* Ba₃Bi₃AsP₂S₁₅ [I4̄m2, #119]: ML-DFT-r2SCAN ε_inf 6.42
* CsNbS6 [Cc]: ML-DFT-HSE06 ε_inf 4.76
* LiTiHF₆ [P1, #1]: ML-DFT-HSE06 ε_inf 2.09
* GeTi2O6 [P42/mnm]: ML-DFT-HSE06 ε_inf 5.31